| Crystal | Space group | System | Method | Remark | Result |
|---|---|---|---|---|---|
| LuY3O6 | No. 36 | bromine on the oxygen site | ML-r2SCAN with HSE06 band edges | further charges may be stable | transition level above valence band (+1/0) 4.7 eV |
| Ti6La3Se5F19 | No. 2 | - | ML-r2SCAN+U | without LO-TO splitting | top optical phonon 578 cm⁻¹ |
| Ta2ZrBaO8 | No. 3 | vacant tantalum site | ML-r2SCAN with HSE06 band edges | further charges may be stable | transition level above valence band (+1/0) 1.1 eV |
| K3RbZn4Co4Cl24 | P-1 | - | ML-r2SCAN+rVV10 | - | hole mass 9 m_e |